Estimates, from a fitted model

# ML-estimated bandgap [eV]; ML-estimated thermal conductivity [W/m·K]; ML-estimated bulk modulus [gigapascals]; ML-estimated volume per atom [Å³]; ML-estimated Debye temperature Θ_D [kelvin]
LaYS0.93Se2.07 (Pna21) = 1.86 1.2 65 25.8 250
Ga2MgGeSe6 = 2.50 1.2 38.2 25.2 230
CrP2I2O11 = 2.64 2.3 43.6 13.70 340
Mg3Co2O6 = 2.07 7.2 187 9.53 620
InHg4As0.55Br5.45 = 2.32 0.32 21.7 30.6 120
Rb0.12K2.88Ta2S11 = 2.18 1.1 18.0 25.7 190
Sr2CsP9O25 = 7.39 1.7 42.7 13.87 390
ZnPS = 1.70 4.1 53 19.06 330
V2.9As0.1O5 = 0.48 3.5 195 10.12 600
BaLaO3 = 4.36 2.2 93 18.12 310
Mg(YO2)2 = 5.87 5.2 136 13.37 530
CdHg4O4S = 1.89 1.0 55 17.94 150
As2Te5Nb3 = 0.41 3.8 102 22.4 320
Cl6Pb4Se = 2.89 0.42 30.8 27.1 150
ScSe3O3 = 2.73 2.6 27.6 18.95 220
thallium dihydrogen arsenate = 4.15 1.1 24.5 13.80 200
GeSeS = 2.55 3.2 17.9 26.3 190
Li2CdSiAg2S2 = 2.03 0.9 52 18.64 250
La0.95Y0.05GdFe2O6 = 2.11 3.6 171 11.89 460
La3AsS5I2 = 2.59 0.76 39.9 28.0 220
CaNaAs (P-62m) = 1.44 2.5 41.4 24.8 330
Ho1.75Er0.25S3 = 2.36 1.5 81 22.5 280
BeTe3S10 = 1.80 1.4 15.7 26.0 190
YAgSiTe4 = 1.09 0.73 32.1 29.9 170